Estimates, from a fitted model

# ML-estimated point of fusion [K]; ML-estimated bulk modulus [GPa]; ML-estimated enthalpy of formation ΔH_f [eV/atom]; ML-estimated volume per atom [Å³ per atom]
LaSeI is 1495 35.2 -2.06 34
K8CeO6 is 1195 42.0 -1.92 20
NaICl₂ is 449 12.4 -1.13 30
CsCaI₃ (cesium calcium iodide) is 925 13.1 -1.87 45
chromium iodide CrI₅ (C2/m) is 566 11.8 -0.33 38
Mn0.2Re0.8 is 2620 335 -0.01 14.2
P₃Pb (Fm-3m) is 955 43.8 -0.01 22
MgSc2O4 is 2612 166 -3.69 11.7